Estimates, from a fitted model

# ML-estimated a lattice parameter [Å]; ML-estimated atomic volume [Å^3]; ML-estimated enthalpy of formation [eV atom⁻¹]
Im-3 La0.54Co1.6Fe2.4P12 = 8.35 14.2 -0.52
zirconium manganese oxide (Zr₄Mn₂O) (Fd3̄m) = 10.33 17.0 -0.9
CeZn₆ intermetallic (Pm3̄m) = 5.664 17.6 -0.29
I4̄2m B₂Ni₂O₆Sr = 6.39 10.9 -2.3
P3̄m1 GeN₂O₂Tb₂ = 5.046 14.9 -2.3
P4/mbm Ce₂PbSi₂ = 5.991 25 -0.73
tantalum germanide (Ta₃Ge) (P6₃/mmc) = 5.030 17.1 -0.24
Fm-3m Sr0.71Ca0.29F2 = 6.274 15.4 -4.2
P4/nmm Ag₃GdSi = 6.281 19.1 -0.33
P-3 Mo3S22N9 = 9.77 22 0.09
Im3̄m As₆B₃Ba₄Na = 10.55 28 -0.73
manganese gallium carbide (Mn₂GaC) (P6₃/mmc) = 2.981 11.5 -0.15
Pm-3m In0.914Cu0.0053Ag0.0827Pd0.998 = 3.895 17.3 -0.58
P63/mmc SiAs3 = 6.66 20 -0.06
iridium chromium oxide (Ir₀.₁₈Cr₀.₈₂O₂) (P4₂/mnm) = 4.606 9.8 -1.8
ZrFeCo₄ intermetallic (P6/mmm) = 6.026 12.9 -0.26